Learned estimates of DFT results (not first-principles results):

We ran ML-DFT-r2SCAN on Al2Nb4Ca3Si3C3 in Imm2 and found that its ΔHf is -0.49 eV atom⁻¹.

When amorphous Sr37Mg32Si31 oxide is calculated with ML-DFT-r2SCAN (remark: a learned potential made the glass), the estimated bandgap with tail states is 3.99 eV.

When Li2NaSiB9 in P21/c (evaluated at temperature T = 300 K) is calculated with ML-DFT-r2SCAN, the isotopically pure κph is 6.9 W m-1 K-1.

When cubic YZn(110) on a cubic magnesium oxide (100) substrate is calculated with ML-r2SCAN+rVV10 with HSE06 band edges (remark: this method failed a lab check), the ΦBn is 2.24 eV.

We ran ML-DFT-HSE06 on Sn2CuTeSe12S in Pm and found that its estimated VBM–CBM gap is 0.00 eV.

When amorphous Si70Ta15Y15 oxynitride with 18% N is calculated with ML-DFT-r2SCAN (remark: a learned potential made the glass), the estimated bandgap with tail states is 3.10 eV.

When PuPbCs2Se4 in P2/m is calculated with ML-r2SCAN+rVV10, the estimated VBM–CBM gap is 0.31 eV.

We ran ML-r2SCAN+rVV10 on cubic TbHg(111) grown on cubic ScPtSb(110) (remark: this method failed a lab check) and found that its work of separation per unit area is 2.19 J m⁻².

We ran ML-DFT-r2SCAN on amorphous SiO2/HfO2 with an oxide layer of 75% Nb and 25% Be (remark: a learned potential made the glass; this method failed a lab check; the HfO2 is largely crystalline) and found that its Vth shift is -0.119 V.

We ran ML-HSE06 + SOC on In0.125Ga0.875P/In0.5625Ga0.4375As0.8125P0.1875 on GaAs(001) (remark: this method failed a lab check) and found that its CBM of In0.5625Ga0.4375As0.8125P0.1875 relative to In0.125Ga0.875P is -0.45 eV.

We ran ML-DFT-r2SCAN on a neutral N vacancy in Sn5N6 in P63/mcm (N-rich) and found that its formation energy is 0.42 eV.

When F replacing O (FO) in ordered In1.5Ga0.5O3 in Ia-3 is calculated with ML-DFT-HSE06 (remark: further charges may be stable), the (+1/0) level relative to the valence band maximum is 2.74 eV.